Rough figures, taken from calculations and perturbed at random

With approximate HSE06 hybrid DFT, we obtain for the Mg vacancy adjacent to an interstitial H atom (V(Mg)–H(i)) in MgO [Fm-3m] a transition level above valence band (+1/0) of -0.33 eV.